film of Zr<sub>2</sub>InN(0001) (P6<sub>3</sub>/mmc) on CsPbF<sub>3</sub>(100) (Pm-3m) by ML-r²SCAN+rVV10 with HSE06 band edges (remark: this method failed a lab check) → electron barrier 1.5 eV
Im-3m Na(110) on Cc Cu2SiS3(010) by ML-r²SCAN+rVV10 with HSE06 band edges (remark: this method failed a lab check) → electron barrier 1.0 eV